Estimated by a model fitted to DFT

hafnium oxide (HfO2) (Pca21), Te(O)–Al(Hf) pair by ML-predicted HSE06 hybrid DFT => association energy (Fermi level at the host's own trapped hole's level, positive means attraction) 3.34 eV